trigonal weberite Na2MnGaF7, (02-21) facet, from the bulk band edges
functional: ML-HSE06
ionization energy: 7.0 eV